compound & space group & method & result \\
\hline
RbPb4(AsO4)3 & P63 & ML-r2SCAN+rVV10 & hole mass 4.3 m_e \\
BiCa2LuO5 & P-31m & ML-r²SCAN & hole mass 1.28 m_e \\
strontium hexafluoroplumbate (SrPbF6) & R-3m & ML-r²SCAN & hole mass 2.71 m_e \\
Al2Ca3P4 & Cmce & ML-r²SCAN & hole mass 0.59 m_e \\
Na2PdP2O7 & C2/c & ML-r²SCAN & hole mass 6.0 m_e \\
Bi2AlS4Br & C2/m & ML-r2SCAN+rVV10 & hole mass 0.84 m_e \\
Br2Cl4Cs2V & I4/mmm & ML-r2SCAN+U+rVV10 & hole mass 3.06 m_e \\
O5SZn2 & Aem2 & ML-r2SCAN, averaged at 300 K, over all directions & mean hole mass 2.43 mₑ \\